Estimates, from a fitted model

# ML-estimated electron affinity [eV]; ML-estimated bandgap [eV]; ML-estimated indentation hardness [GPa]; ML-estimated highest Raman-active frequency [cm⁻¹]
ZnMgC$_4$(ON)$_4$ = 1.75 5.43 4.07 2087
TmV$_6$O$_8$ = 2.54 0.33 10.2 612
Zn$_{0.92}$Mn$_{0.08}$Cl$_2$ = 3.55 5.48 0.88 323
SnTe$_2$H$_{20}$C$_8$Cl$_4$ = 3.14 2.79 1.14 3105
ZrBr$_{2.907}$Cl$_{0.323}$ = 4.58 1.07 1.38 308
SiSnAg$_2$S$_4$ (#144) = 3.69 2.19 1.69 527
CsNa$_2$Be$_3$Ge$_3$Sb$_7$ = 3.44 0.74 2.79 465
SnCl$_4$ = 4.05 4.64 0.56 402
GeH6CBr3N = 3.25 2.85 0.89 2885
KN (#225) = 1.27 1.47 1.06 1333
S$_{0.9}$Te$_{0.1}$ = 3.91 2.27 0.83 473
RbSbN2 = 2.31 2.50 3.44 913
InP$_{0.87}$Sb$_{0.13}$ = 4.48 1.04 4.35 324
Cs$_8$Zn$_3$As$_2$GeP$_4$ = 1.05 1.28 2.00 376
GeO0.8S1.2 = 3.97 3.79 3.77 759
BaTeH$_{10}$C$_3$N$_2$ = 2.08 2.72 1.57 3214
Cu3Li3P2S13 = 3.83 1.93 2.17 601
Cd$_{0.3}$Mn$_{0.7}$O = 3.10 2.76 5.0 414
AgGaSrTe3 = 3.60 1.10 1.46 191
Ga2AsN (I-42d) = 3.93 1.50 9.9 572
NaAs = 2.25 1.11 1.66 251
NaGaSn$_3$Te$_8$ = 4.39 0.80 1.28 224
GeC = 3.82 2.58 24.4 772
Cr3Br10Cl3 = 5.21 1.38 1.33 360